Output of a DFT surrogate for possibly hypothetical materials (not first-principles results):

the Bi4Lu3O18S6Sc9 (001) surface (P2_1/m, monoclinic) (from the bulk band edges) was studied in ML-DFT-HSE06, where its ionization energy equals 5.2 eV.
AgGa5NbS4Te8 (P-42m, tetragonal) was studied in ML-DFT-HSE06, where its estimated band gap equals 0.2 eV.
Within ML-DFT-r2SCAN, a Hf3Co gate on a-HfO2 (remark: a learned potential made the glass) is found to have a unrelaxed work of separation of 3.8 J/m².
Within ML-DFT-HSE06, amorphous Al51Mg31Ta18 oxide (remark: a learned potential made the glass) is found to have an estimated gap with tail states of 5.1 eV.
The point defect F_O in CaFe2O4-type O4Sc2Sr (at the defect's most favorable μ limit) was studied in ML-r2SCAN with HSE06 band edges (remark: further charges may be stable), where its formation energy with Fermi level in mid gap equals -1.2 eV.
ZrAl3 deposited on Ge (110) was studied in ML-r2SCAN with HSE06 band edges (remark: this method failed a lab check), where its electron barrier equals 0.5 eV.
Within ML-BEEF-vdW, on RPBE's structures, the CrSi4Ta (11-22) surface (P6_222, hexagonal) is found to have an adsorption energy of H by BEEF-vdW of -0.2 eV.
Within ML-r2SCAN+rVV10 with HSE06 band edges, Fm-3m BaF2(110) on R-3m CuGaO2(11-20) is found to have a valence offset (film less substrate) of -4.5 eV.
Within ML-DFT-HSE06, the point defect Cl_O in ordered Hf0.75Zr0.25O2 (P1, triclinic) (remark: further charges may be stable) is found to have a transition level above valence band (+1/0) of 5.1 eV.
Within ML-DFT-r2SCAN, TbTi7Nb3C7 (P31m) is found to have a plasma frequency of 2.5 eV.
Ag8BiGa7S8Te8 (P1, triclinic) was studied in ML-HSEsol, where its estimated band gap equals 1.4 eV.
Within ML-r2SCAN+rVV10, Np2PaSe6Tl2 (C2/m, monoclinic) is found to have a mean electron effective mass of 4 m_e.